Machine-learning estimates, not calculations

estimated r2SCAN+rVV10 run on NbSi₂(0001) [P6₂22] grown on GaN(111)A [F4̄3m] (remark: this method failed a lab check: work of separation) finished: work of separation = 3.78 J/m²
estimated r2SCAN+rVV10 run on Ti₂N(110) [P4₂/mnm] grown on TbTe(100) [Fm3̄m] finished: work of separation = 2.03 J/m²
estimated r2SCAN+rVV10 run on SiTe₂(101̄0) [P3̄m1] grown on BaAg₅(101̄0) [P6/mmm] finished: work of separation = 1.35 J/m²
estimated r2SCAN+rVV10 run on MgO(100) [Fm3̄m] grown on Rb₂O(100) [Fm3̄m] finished: work of separation = 0.21 J/m²
estimated r2SCAN+rVV10 run on Mo₂C(010) [Pbcn] grown on ZrH₂(101) [I4/mmm] finished: work of separation = 3.09 J/m²
estimated r2SCAN+rVV10 run on Ta₃AlC₂(0001) [P6₃/mmc] grown on AgBr(111) [Fm3̄m] (remark: this method failed a lab check: work of separation) finished: work of separation = 1.81 J/m²
estimated r2SCAN+rVV10 run on Pt₂B(101̄0) [P6₃/mmc] grown on TaO₂(110) [P4₂/mnm] finished: work of separation = 2.07 J/m²
estimated r2SCAN+rVV10 run on W(100) [Pm3̄n] grown on BeS(100) [F4̄3m] (remark: this method failed a lab check: work of separation) finished: work of separation = 2.81 J/m²
estimated r2SCAN+rVV10 run on BaTe₂(101) [I4/mcm] grown on GeS(100) [Pnma] finished: work of separation = 0.42 J/m²
estimated r2SCAN+rVV10 run on interface between Be(0001) and VN(001) (remark: this method has passed no lab check, and failed one on pairs that react) finished: work of separation = 1.65 J/m²
estimated r2SCAN+rVV10 run on Ti₂GaN(0001) [P6₃/mmc] grown on PtSi(100) [Pnma] finished: work of separation = 4.45 J/m²
estimated r2SCAN+rVV10 run on CrB(010) [Cmcm] grown on RbO(001) [Immm] (remark: this method failed a lab check: work of separation) finished: work of separation = 0.49 J/m²